Machine-learning estimates for materials that may not exist (not first-principles results):

## Er3FeCo6Ge4 (Pmn2_1, #31)
ML-r2SCAN results
ħω_p: 1.69 eV